formula & symmetry & theory & predicted E$_{gap}$ [eV] \\
\hline
U2Ir2In3 & C2/m & ML-r2SCAN meta-GGA & 0.00 \\